A fitted model's guesses (not first-principles results)

Compound  Space group  Case  Method  Remark  Result
single-layer zirconium diselenide/titanium nitride (100) interface  -  -  ML-r2SCAN+rVV10 with HSE06 band edges  this method failed a lab check  E_c − E_F at the interface 0.2 eV
palladium silicide (10-10) [P-62m] on top of zinc diphosphide (001) [P4₃2₁2]  -  -  ML-r2SCAN+rVV10  this method failed a lab check  interfacial work of separation 1.5 J m⁻²
Ca2NBr  R-3m  -  ML-r2SCAN+rVV10  -  CBM effective mass 0.6 m_e
Pd(PO₃)₂  P2₁/c  Pd vacancy (Vac(Pd)) diffusion, ion charge: 2, path: the easiest  ML-HSE06 on a learned potential's paths  -  activation barrier for hopping 1.9 eV
CuMnAs(001) [P4/nmm] on top of lead telluride (100) [Fm-3m]  -  -  ML-r2SCAN+rVV10  this method failed a lab check  interfacial work of separation 1.6 J m⁻²
YAl2Si2  P-3m1  (01-13) surface  ML-r²SCAN  -  surface energy σ 0.9 J m⁻²
AuS₂  P2₁  (100)-oriented surface, from the bulk band edges  ML-HSE  -  ionization potential (IP) 5.8 eV
PtBi₃  Pm-3m  -  ML-PBEsol+SOC  -  electrical resistivity at 300 K 40 μΩ cm
pentatungsten trisilicide (110) [I4/mcm] on top of tungsten disulfide (0001) [P6₃/mmc]  -  -  ML-r2SCAN+rVV10  this method failed a lab check  interfacial work of separation 1.0 J m⁻²
Sr₂IrGa  R3m  -  ML-r²SCAN  -  incompressibility 29 GPa
gold(001) in contact with aluminum nitride (11−20)  -  -  ML-r2SCAN+rVV10  this method failed a lab check  interfacial work of separation 1.5 J m⁻²
Fm-3m LaSe(100) on P213 RuSi(110)  -  -  ML-r2SCAN+rVV10 with HSE06 band edges  this method failed a lab check  E_c − E_F at the interface 0.5 eV